Provenance: each value below was estimated by a machine-learned model emulating the named method, and none was calculated or measured. Some random noise has been added.

The binding energy of the complex (neutral defects, positive means attraction) that ML-HSE06 assigns to the Ru interstitial complexed with a Sr dopant on a Ti site (Ru_i–Sr_Ti) in rutile TiO2 (P4_2/mnm, tetragonal) is about 4.00 eV.
In this work, the binding energy (positive if they attract) (between neutral defects) for a complex of a ruthenium-on-scandium substitution and a selenium-on-oxygen substitution in cubic scandia at the ML-HSE06 level is 1.1 eV.
Note that the ML-HSE06 binding energy Eb for neutral defects (positive = bound) for H_i-Cd_Zn in zinc telluride (ZnTe) (F-43m, No. 216) is 1.0 eV.
The ML-HSE06 number for the binding energy (positive if they attract) (between neutral defects) of the Sb–As complex (Sb_Mg–As_O) in magnesia is about 4.9 eV.
For the pairing energy for neutral pair from neutral constituents (positive means attraction) of the Cu vacancy next to Sc at an interstitial site in cuprous oxide (Pn3̄m), ML-HSE06 yields 3.7 eV.
According to ML-HSE06, the pairing energy for neutral pair from neutral constituents (energy cost of separating the pair) for a defect pair of an interstitial sulfur atom and an interstitial vanadium atom in α-tin(II) oxide equals -0.4 eV.
The ML-HSE06 binding energy (energy released on pairing) for neutral pair from neutral constituents for the N_As-V_Ga associate in gallium monoarsenide is 0.58 eV.
As for an arsenic-site vacancy complexed with the chromium interstitial in gallium monoarsenide, the binding energy of the complex for neutral defects (positive = bound) with ML-HSE06 comes out at 2.00 eV.
The E$_{bind}$ for neutral defects (positive if bound) obtained with ML-HSE06 for a carbon–sodium defect pair (C$_{\mathrm{O}}$–Na$_{\mathrm{i}}$) in A-La$_{2}$O$_{3}$ is 3.5 eV.
The ML-HSE06 functional places the pairing energy (neutral defects, isolated defects minus complex) for the (Ba_Ca + Vac_F) complex in calcium difluoride (No. 225) at -0.05 eV.
ML-HSE06 puts the binding energy E$_b$ (neutral defects, energy released on pairing) for C on O's site next to Cl on O's site in ceria (CeO2) (Fm-3m) at about 2.1 eV.
Evaluating the binding energy (positive if they attract) (between neutral defects) for a complex of a chlorine-for-tellurium substitution and a lithium-for-cadmium substitution in cubic CdTe with ML-HSE06 gives 2.0 eV.
For a defect pair of a Se atom occupying a P lattice site and a Si atom occupying a Ga lattice site (SeP–SiGa) in gallium phosphide, the binding energy (positive if they attract) (between neutral defects) at the ML-HSE06 level of theory is 0.1 eV.
For a system consisting of a Mo interstitial adjacent to a Ru interstitial (Mo_i–Ru_i) in cubic CaF2, the ML-HSE06 binding energy Eb for neutral pair from neutral constituents (energy cost of separating the pair) is about 1.0 eV.
Going by ML-HSE06, the Eb (energy cost of separating the pair) for neutral defects for an As–Au defect pair (As_O–Au_i) in cuprite (dicopper oxide) should be 1.7 eV.
